Estimates, from a fitted model

# ML-estimated bandgap [eV]; ML-estimated Vickers hardness [GPa]; ML-estimated volume per atom [Å³]; ML-estimated Debye temperature θ_D [kelvins]; ML-estimated melting point [kelvins]
ZnAl2Te3Mn (P1): 1.99, 2.4, 27.5, 219, 1217
Cd4SSe2Te: 1.60, 1.0, 28.4, 181, 1402
Mg2AlBrO3: 6.38, 5.6, 13.48, 527, 1845
Sc0.4In0.6F3: 7.55, 2.2, 15.49, 305, 1300
Sr2BiTeI5: 1.55, 0.73, 41.2, 133, 945
AgBaLuSe3: 2.11, 1.8, 26.1, 205, 1535
RbSb(SO4)2: 4.62, 2.2, 15.10, 255, 779
Na0.92K0.08Cl: 8.30, 0.20, 23.1, 304, 992
Mn(TiO3)2: 1.98, 10, 10.36, 695, 1869
Rb2TiAg2Se4: 1.90, 1.7, 28.5, 168, 1144
As2AgPS10: 2.09, 1.0, 23.7, 199, 589
SrBiO2(PO3): 3.74, 4.1, 14.29, 330, 1423
MgSnSb2: 0.69, 2.4, 33.6, 218, 786
Rb2CdCr2O8·2H2O: 2.58, 2.3, 13.83, 266, 793
Li0.4Rb0.6F: 10.40, 0.72, 16.87, 287, 914
Pb2.61Sn0.39O4: 2.51, 2.9, 17.51, 200, 1035
CuS3I: 1.96, 1.7, 25.0, 189, 591
Hg2.7Cd0.3Te2Cl2: 2.43, 0.54, 29.2, 121, 732
K0.8Rb0.2Fe2BiO5: 1.86, 4.5, 13.94, 347, 1333
RbLaS1.96O0.04: 3.77, 1.8, 30.3, 245, 1712
Li3BiS3: 1.99, 1.5, 19.65, 260, 1022
FeAs1.23Se0.77: 0.27, 7.2, 15.90, 470, 1307
Ga2Se6SiSr (R3): 2.75, 4.2, 25.3, 226, 1190
P0.8As0.2Se: 2.16, 0.9, 26.3, 169, 560
AgHgPS4: 2.45, 1.7, 21.8, 195, 879
Dy3AlS6: 2.92, 4.2, 22.3, 295, 1714
Ba7B2.8Al1.2S13: 3.18, 2.6, 25.8, 234, 1362
NaSnS2: 1.29, 1.7, 22.0, 266, 1004
Ti0.4Zr0.6Se2: 0.39, 1.5, 23.5, 220, 1416
Hg4Sb2I3: 1.47, 0.74, 33.2, 109, 560
K2Mn(BiO3)2: 1.68, 2.8, 16.71, 253, 1087
Li0.45Ag0.55InSe2: 1.62, 1.5, 26.5, 192, 1136